a CaAgAs(10-1) slab [P21/m] was studied in ML-RPBE, where its ΔE_N (RPBE) equals 1.52 eV.
Within ML-r2SCAN, In3Ga on an a-HfO2 substrate (remark: a learned potential made the glass; this method failed a lab check) is found to have an effective workfunction Φ_eff of 3.95 eV.
Within ML-r2SCAN+rVV10, Nb3Se12S2O [C2/c] is found to have an intraband plasma frequency of 1.53 eV.
Within ML-r2SCAN+rVV10, glassy Ta0.53Ge0.2Ti0.17Si0.1O2.26 (remark: a learned potential made the glass) is found to have a gravimetric density of 5.80 g/cm^3.
K2AcBiW4O16 [P-6] was studied in ML-HSE06, where its predicted bandgap energy equals 4.57 eV.
the Cu(Tc) alloy at 650 K was studied in ML-r2SCAN, where its grain-boundary segregation free energy ΔG_seg equals -0.30 eV.
Within ML-r2SCAN, LiNpF4 [C2/c] is found to have an electronic dielectric constant of 2.69.
a Pt13Si2(012) slab [P-1] was studied in ML-r2SCAN, where its WF equals 5.52 eV.
Within ML-HSE06, Br incorporated on the S sublattice (Br_S) in SnS2 [Pnma] (remark: further charges may be stable) is found to have a charge-state transition level (0/+1) referenced to the VBM of 2.02 eV.
the interface of GaAs0.5Sb0.5 with Al0.625Ga0.375As0.6875P0.3125 on a (110) AlAs0.875Sb0.125 substrate was studied in ML-HSE06 + SOC (remark: this method failed a lab check), where its ΔE_c (Al0.625Ga0.375As0.6875P0.3125 relative to GaAs0.5Sb0.5) equals 0.10 eV.
glassy S0.49Ge0.36Si0.09Se0.06 was studied in ML-r2SCAN+D3 (remark: a learned potential made the glass), where its predicted E_gap (excl. tail states) equals 1.96 eV.
Within ML-r2SCAN, La3Al4CoSn3Ge [P63/mmc] is found to have a shear modulus G of 44.5 GPa.
Al incorporated on the Mg sublattice (Al_Mg) in Ca2Mg2GeSi [P4mm] was studied in ML-HSE06 (remark: further charges may be stable), where its charge-state transition level (0/+1) referenced to the VBM equals 0.45 eV.
BaW2F7 [C2/c] was studied in ML-r2SCAN (remark: without LO-TO splitting), where its highest optical phonon frequency at Γ equals 553 cm^-1.
amorphous Ir1O1.22N0.52 on monolayer MoS2 was studied in ML-r2SCAN with hybrid band edges (remark: a learned potential made the glass; this method failed a lab check), where its ΔE_c (Ir1O1.22N0.52 relative to MoS2) equals 0.74 eV.
glassy boron zirconium oxynitride (Zr/(B+Zr) = 0.1, N/(N+O) = 0.8) was studied in ML-r2SCAN (remark: a learned potential made the glass), where its zero-frequency dielectric constant equals 7.7.
Within ML-HSE06, Si on P's site in BaP3 [C2/m] (remark: further charges may be stable) is found to have a charge-state transition level (−1/0) referenced to the VBM of 0.42 eV.
Within ML-HSE06, Li4ZrHfO6 [C2] is found to have a predicted bandgap energy of 6.11 eV.
Within ML-r2SCAN, a dilute Se solute in Hf [P63/mmc] is found to have an E_sol relative to the pure solute element of -0.31 eV.
H3InO3 [R-3] was studied in ML-HSE06, where its predicted bandgap energy equals 4.75 eV.
Within ML-r2SCAN with HSE06 band edges, interstitial H (H_i) in YVO4 [I41/a] (remark: further charges may be stable) is found to have a charge-state transition level (0/+1) referenced to the VBM of 2.93 eV.
the interface of Si0.09375Ge0.90625 with Si0.34375Ge0.625Sn0.03125 on a (001) GaAs substrate was studied in ML-HSE06 + SOC (remark: this method failed a lab check), where its ΔE_c (Si0.34375Ge0.625Sn0.03125 relative to Si0.09375Ge0.90625) equals -0.09 eV.
Within ML-r2SCAN+rVV10, glassy Se0.39Al0.3Ti0.18Te0.13 (remark: a learned potential made the glass) is found to have a formation energy of -0.79 eV/atom.
Within ML-r2SCAN, a Mn7Mo(001) slab [P4/mmm] is found to have a surface energy γ of 1.81 J m⁻².
Y4MnNi2F20 [I222] was studied in ML-r2SCAN+U+rVV10, where its predicted bandgap energy equals 1.77 eV.
the interface between a-Sr0.6Si0.4O1.02N0.25 and monolayer WS2 was studied in ML-r2SCAN with hybrid band edges (remark: a learned potential made the glass; this method failed a lab check), where its ΔE_c (Sr0.6Si0.4O1.02N0.25 relative to WS2) equals 2.83 eV.
a BiMoPo(001) slab [P4/nmm] was studied in ML-r2SCAN, where its surface energy γ equals 0.11 J m⁻².
Within ML-HSE06, K2W2O7 [P-1] is found to have a predicted bandgap energy of 5.13 eV.
glassy S0.38Te0.35Sb0.27 was studied in ML-r2SCAN+rVV10 (remark: a learned potential made the glass), where its Young's modulus equals 20.6 GPa.
Within ML-r2SCAN, glassy Ga0.62Al0.38Ox (remark: a learned potential made the glass) is found to have a formation energy of -2.57 eV/atom.
FeGe5Br12 [C2/m] was studied in ML-r2SCAN+rVV10, where its valence-band hole effective mass equals 4.5 m_e.
Within ML-r2SCAN, crystalline W3TaN4 on an a-HfO2 substrate (remark: a learned potential made the glass; this method failed a lab check) is found to have an effective workfunction Φ_eff of 4.75 eV.